crystal  space group  case  functional  remark  result
Zn2MnO4  Imma  -  ML-GW (G0W0@r2SCAN)  -  predicted bandgap 2.30 eV
TiMn6SiO16  C2/m  -  ML-r2SCAN+U  -  mh* 3.9 m₀
ZnS  Fm-3m  vacancy on the S sublattice (V_S)  ML-DD-RSH-CAM  further charges may be stable  (+/0) charge transition level above the VBM 1.72 eV
Mn2Cu3NiIr2O14  Cmmm  -  ML-HSE  -  predicted bandgap 0.00 eV
SrMgO2  P3121  -  ML-r2SCAN, without spin-orbit coupling, over all directions  -  electron effective mass m* 0.42 m₀
MgGa2I8  C2/m  (001) face  ML-r²SCAN  -  surface energy γ 0.03 J/m^2
RbH2PO3Se  Cm  -  ML-r2SCAN+U  -  enthalpy of formation -1.63 eV/atom
monolayer WSSe (S side down)/Al (110) interface  -  -  ML-r2SCAN+rVV10  -  work of separation without relaxation 0.59 J/m^2